Rough figures, taken from calculations and perturbed at random

Calculations on the In-Al pair (InSi–AlSi) in Si with approximate HSE yield a binding energy of the complex (Al_Si[-1] + In_Si[0] → (Al_Si–In_Si)[-1], positive = bound) of 0.04 eV. With approximate r²SCAN, we obtain for C migration by the interstitial mechanism in BN (space group P63/mmc) (hexagonal, charge 0, unpaired electrons: 2) a migration energy for two-dimensional diffusion in the (0 0 1) plane of 0.58 eV. With approximate HSE, we obtain for the N-Si pair (N_i–Si_Hf) in monoclinic HfO2 (remark: N_i can rearrange into a lower defect) a binding energy of the complex (neutral defects, positive = bound) of 1.94 eV.